Machine-learning estimates, not calculations

* cubic LuMg(100)/tetragonal ThOTe(001) interface: ML-r2SCAN+rVV10 (remark: this method failed a lab check: work of separation) separation work 1.4 J/m2
* fcc Al(110)/fcc Co(110) interface: ML-r2SCAN+rVV10 separation work 4.2 J/m2
* Fd-3m LaRu2(111) on F-43m Li2AgSb(110): ML-r2SCAN+rVV10 (remark: this method failed a lab check: work of separation) separation work 1.7 J/m2
* C15 NdPt2(100)/AlB2-type YSi2(10-10) interface: ML-r2SCAN+rVV10 separation work 3.1 J/m2
* cubic LaSn3(100)/L12 ScRh3(100) interface: ML-r2SCAN+rVV10 separation work 3.7 J/m2
* hexagonal Ru(0001)/fluorite-type NiSi2(111) interface: ML-r2SCAN+rVV10 separation work 4.2 J/m2
* P63/mcm Zr5Al3C(0001) on P63/mmc Zr2InN(0001): ML-r2SCAN+rVV10 separation work 3.5 J/m2
* Pd(111)/NbB(010): ML-r2SCAN+rVV10 (remark: this method has passed no lab check, and failed one on pairs that react) ideal work of separation (W_sep) 4.9 J/m2
* cubic CaS(100)/perovskite GdScO3(001) interface: ML-r2SCAN+rVV10 separation work 0.9 J/m2
* Cu3Au(111)/HfC(001): ML-r2SCAN+rVV10 (remark: this method has passed no lab check, and failed one on pairs that react) ideal work of separation (W_sep) 2.3 J/m2
* cubic ScSb(100)/orthorhombic CsPbBr3(010) interface: ML-r2SCAN+rVV10 (remark: this method failed a lab check: work of separation) separation work 0.7 J/m2
* tetragonal Sn(101)/orthorhombic K2Se3(110) interface: ML-r2SCAN+rVV10 (remark: this method failed a lab check: work of separation) separation work 0.5 J/m2